1. Zn2Bi2TeS6 in P3m1: ML-r²SCAN+rVV10 and r²SCAN max. coupling kt² 11.4 %
2. BaAlGeH in P3m1: ML-DFT-r2SCAN max. coupling kt² 0.9 %
3. PrMg2InP2S2 in F-43m: ML-DFT-r2SCAN max. coupling kt² 0.8 %
4. Li3PtF7 in Cm: ML-DFT-r2SCAN max. coupling kt² 0.9 %
5. Ba2EuGaO5 in Cmc21: ML-DFT-r2SCAN max. coupling kt² 1.0 %
6. Al4Rh2O13 in C2: ML-r²SCAN+U and HSE06 max. coupling kt² 2.3 %
7. Ag3TaSe3Te in R3m: ML-r²SCAN+rVV10 and r²SCAN max. coupling kt² 0.5 %
8. Mg4CdTe5 in P3m1: ML-r²SCAN+rVV10 and r²SCAN max. coupling kt² 1.6 %
9. PNO2F4 in Cc: ML-r²SCAN+rVV10 and r²SCAN max. coupling kt² 3.2 %
10. Y5NaSe8 in I-4: ML-DFT-r2SCAN max. coupling kt² 1.0 %
11. Pu2Zn6In3As3H4Se13 in I-42m: ML-DFT-r2SCAN max. coupling kt² 0.2 %
12. Tl2CdSnSe2S2 in C2: ML-r²SCAN+rVV10 and r²SCAN max. coupling kt² 0.9 %